Estimates for ideal, clean interfaces

trigonal PtSe$_{2}$(0001)/C11b TaNi$_{2}$(112); ML-estimated r2SCAN+rVV10; work of separation 2.2 J/m²
TiN(001)/AlPO$_{4}$(10$\bar{1}$2) interface; ML-estimated r2SCAN+rVV10 (remark: this method failed a lab check: a work of adhesion's change between two substrates); work of separation 0.7 J/m²